Surrogate-model predictions for materials that may not exist (not simulated directly):

We ran ML-r²SCAN with hybrid band edges on a-Hf$_{0.8}$Nb$_{0.2}$O$_{2.1}$/1L-WSe$_2$ (remark: a learned potential made the glass; this method failed a lab check) and found that its electron barrier is 0.73 eV.
We ran ML-r²SCAN+rVV10 on Sc5SiTe4 (space group P-6c2) and found that its formation energy is -1.26 eV/atom.
We ran ML-r²SCAN with HSE06 band edges on calcium at the samarium position in CsSmC$_2$O$_6$ (space group C2/c) (remark: further charges may be stable; 4f levels left out) and found that its transition level above valence band (0/-1) is 1.71 eV.
We ran ML-DFT-r2SCAN on the (221) surface of CoPt3 (space group Pm-3m) and found that its work function is 5.07 eV.
We ran ML-DFT-r2SCAN on RbV$_2$O$_{13}$I$_3$ (space group Ima2) and found that its predicted band gap is 2.03 eV.
We ran ML-r²SCAN+rVV10 on a-As$_{17}$Se$_{54}$Te$_{29}$ (remark: a learned potential made the glass) and found that its density is 4.85 g/cm³.
We ran ML-r²SCAN+U on Mn2V2O7 (space group P21/c) (remark: without LO-TO splitting) and found that its highest zone-center phonon is 950 cm-1.
We ran ML-DFT-r2SCAN on amorphous Co$_{32}$Fe$_{23}$Hf$_{27}$Si$_{18}$ alloy (remark: a learned potential made the glass) and found that its formation energy is -0.26 eV/atom.
When a ZrSi$_2$ (021) [Cmcm] contact on YVO$_4$ (100) [I4$_1$/amd] is calculated with ML-r²SCAN+rVV10 with HSE06 band edges (remark: this method failed a lab check), the electron barrier is 0.34 eV.
When a-S$_{45}$Sb$_{39}$Se$_{16}$ is calculated with ML-r²SCAN+rVV10 (remark: a learned potential made the glass), the formation energy is -0.20 eV/atom.
We ran ML-HSE06, on the structure from r²SCAN on potassium pentavanadate (K$_3$V$_5$O$_{14}$) (space group P31m) and found that its electronic permittivity in HSE06 is 3.76.
We ran ML-r²SCAN+rVV10 on Cu$_4$Ra$_4$Ba$_5$ (space group Immm) and found that its formation energy is 0.06 eV/atom.
We ran ML-r²SCAN+rVV10 on SiAsTe$_3$(10$\bar{1}$4) (space group R$\bar{3}$) (from the bulk band edges) and found that its ionization potential is 5.01 eV.
We ran ML-r²SCAN+U on VCuO$_3$ (space group I$\bar{4}$2d) (remark: without LO-TO splitting) and found that its highest zone-center phonon is 847 cm-1.
We ran ML-DFT-r2SCAN on Al$_4$Li$_3$Si$_6$SbAs$_{12}$ (space group Pc) and found that its predicted band gap is 1.36 eV.
When Ag$_2$CrAl$_{19}$La$_3$(001) (space group P4/nmm) is calculated with ML-DFT-r2SCAN, the work function is 3.97 eV.
When ordered Hf$_{0.75}$Ti$_{0.25}$PtSn (space group P$\bar{4}$3m) (300 K) is calculated with ML-DFT-r2SCAN, the isotopically pure lattice thermal conductivity is 12.6 W/(m K).
We ran ML-DFT-r2SCAN on LiNa$_2$ScP$_2$O$_8$ (space group P$\bar{3}$m1) (remark: without LO-TO splitting) and found that its highest zone-center phonon is 1183 cm-1.
We ran ML-DFT-r2SCAN on Ag2BO2F (space group Cmcm) and found that its predicted band gap is 1.48 eV.
When MoVPtO$_6$ (space group P4$_2$nm) is calculated with ML-r²SCAN+U, the hole mass is 3.3 m_e.
We ran ML-HSE06 + spin-orbit coupling on the Al$_{0.875}$In$_{0.125}$N–In$_{0.0625}$Al$_{0.3125}$Ga$_{0.625}$N heterointerface, coherently strained to (0001)-oriented AlN (remark: this method failed a lab check) and found that its electron barrier from the first layer into the second is -0.44 eV.
When Ti3Pt on amorphous HfO2 is calculated with ML-DFT-r2SCAN (remark: a learned potential made the glass; this method failed a lab check), the effective work function is 3.60 eV.
When the MgCO$_3$ (10$\bar{1}$4)/Pt (001) interface is calculated with ML-r²SCAN+rVV10 with HSE06 band edges, the electron barrier is 3.58 eV.
We ran ML-r²SCANh on ordered Ag$_4$O$_2$Br$_{1.875}$Cl$_{0.125}$S (space group P1) and found that its formation energy is -0.43 eV/atom.
We ran ML-r²SCAN+rVV10 with HSE06 band edges on Cl on Se's site in K3NbSe4 (space group Pnma) (in the growth that favours it most) (remark: further charges may be stable) and found that its formation energy with Fermi level in mid gap is 0.90 eV.
We ran ML-DFT-r2SCAN on (Dy,Rb)O$_x$-inserted amorphous SiO$_2$/HfO$_2$ (inserted cations: 75% Dy, 25% Rb) (remark: a learned potential made the glass; this method failed a lab check; the HfO2 is largely crystalline) and found that its threshold shift is -0.798 V.
When the (100) surface of In7AlAs8 (space group F-43m) (from the bulk band edges) is calculated with ML-DFT-HSE06, the ionization potential is 4.91 eV.
When TlGdThS6 (space group Imm2) is calculated with ML-DFT-HSE06, the predicted band gap is 1.95 eV.
We ran ML-DFT-r2SCAN on GaPb(201) (space group P4/mbm) and found that its work function is 3.99 eV.
We ran ML-r²SCAN+rVV10 on the neutral tellurium vacancy in ordered DySe$_{0.8}$Te$_{0.2}$ (space group I4/m) (in the tellurium-rich limit) and found that its formation energy is 3.47 eV.
When InPd$_3$La$_3$(021) (space group Cmcm) is calculated with ML-DFT-r2SCAN, the surface energy is 0.95 J/m2.
We ran ML-HSE06 + spin-orbit coupling on the AlSb$_{0.75}$As$_{0.25}$–In$_{0.125}$Ga$_{0.875}$As$_{0.625}$Sb$_{0.375}$ heterointerface, coherently strained to (001)-oriented Al$_{0.75}$Ga$_{0.25}$Sb (remark: this method failed a lab check) and found that its hole barrier from the first layer into the second is -0.39 eV.